Read every value below as a machine-learned estimate of what the stated method would give, not as a calculation or measurement. Some random noise has been added.

[ML-r2SCAN+rVV10] The interfacial work of separation (both surfaces relaxed, impurity retained by the one that binds it more strongly) for Rh(001) on CaTiO3(100) with 1.2e15 atoms/cm² of H between them (remark: this method failed a lab check: a work of adhesion's change between two substrates) is about 0.7 J m⁻².
We consider Pd(111) on TiN(110) with 13.6 atoms of O per square nanometre between them (remark: this method has passed no lab check, and failed one on pairs that react), for which the ML-r2SCAN+rVV10 relaxed film-substrate work of separation is about 0.84 J m⁻².
The table lists the ML-r2SCAN+rVV10 relaxed adhesion energy (work per area to split the interface, minimized over which surface keeps the impurity) for the interface between CuPd(110) and ZnGa2O4(001) containing F impurities at 8.7e14 cm⁻² (remark: this method failed a lab check: a work of adhesion's change between two substrates) as 1.5 J m⁻².
The short answer is that the ML-r2SCAN+rVV10 relaxed separation work for Ir(111) on tetragonal zirconia-type HfO2(101) with Cl at an areal density of 11.1 nm^-2 where the two meet (remark: this method failed a lab check: a work of adhesion's change between two substrates) is 0.86 J m⁻².
Within the ML-r2SCAN+rVV10 approximation, the work of separation for Ta-terminated Ta2B(001) coated with Y(0001), with 1.3e15 H atoms per square centimetre at the boundary (remark: this method has passed no lab check, and failed one on pairs that react) takes the value 2.4 J m⁻².
The work of separation obtained with ML-r2SCAN+rVV10 for the Al(111)/TaB(111) interface with 0.79 ML of H (remark: this method has passed no lab check, and failed one on pairs that react) is 1.28 J m⁻².
For the RuAl(110)/β-gallia-type Al2O3(100) stack with 2/3 ML of S between the layers (remark: not checked against measurements), we find the ML-DFT-r2SCAN relaxed film-substrate work of separation to be 0.0 J m⁻².
For the Al3Sc(111)/B-terminated HfB2(0001) interface with a sheet density of 2.7e14 Si atoms per cm² (remark: this method has passed no lab check, and failed one on pairs that react), the ML-r2SCAN+rVV10 relaxed interfacial work of separation is about 1.9 J m⁻².
